{"formula": "PbPd3O6", "sg": "Cmmm", "case": "(010) surface", "xc": "ML-r²SCAN", "E_vac − E_F [eV]": 4.88}